Task: estimate the ML-r²SCAN result for the Ca₃PdBi₃(1 0 0) surface in I4₁/amd.
Answer: workfunction 3.7 eV

Q: What does an ML model of a learned potential give for melt-quenched amorphous Se-Ge-Te-As (23 at.% Ge, 22 at.% Te and 12 at.% As, balance Se)?
A: The density is 4.5 g/cm^3.

Q: What does ML-r2SCAN+rVV10 give for the MgTiO₃(10−14)–Sb(0001) interface (remark: this method failed a lab check)?
A: The work of interfacial separation per unit area is 0.3 J m-2.

Task: estimate the ML-r²SCAN result for crystalline Ta3Ir on amorphous Al2O3 (remark: a learned potential made the glass).
Answer: unrelaxed work of separation 3.2 J m-2

Task: estimate the ML-r²SCAN result for the ZnS(001)/CoAl interface.
Answer: specific interface energy γ_i 1.1 J m-2

Q: What does ML-r2SCAN+rVV10 give for Na₁₀Sc₃Cr₂Bi₅S₂₀ in P3?
A: The effective hole mass is 3.2 m_0.

Task: estimate the ML-r2SCAN+rVV10 result for melt-quenched amorphous Sb-Ti-Se-Ga (25 at.% Ti, 24 at.% Se and 9 at.% Ga, balance Sb) (remark: a learned potential made the glass).
Answer: density 5.5 g/cm^3

Task: estimate the ML-RPBE result for the Fe₃SbTe₂(0 1 0) surface in Cmcm.
Answer: RPBE ΔE_ads(*H) 0.0 eV

Q: What does ML-r2SCAN+rVV10 give for the ordered CaTe₀.₂₅S₀.₇₅(11-20) surface in R3m?
A: The surface formation energy is 0.5 J m-2.

Q: What does ML-RPBE give for the SrY₂N₃(0 0 1) surface in Pnma?
A: The RPBE ΔE_ads(*O) is 0.1 eV.

Task: estimate the ML-r2SCAN+rVV10 result for SrAgP in P6₃/mmc.
Answer: α_V/3 at 300 K 14 ppm/K

Q: What does ML-r2SCAN+rVV10 give for Cs6C32Se9 in Imm2?
A: The ΔH_f is -0.3 eV/atom.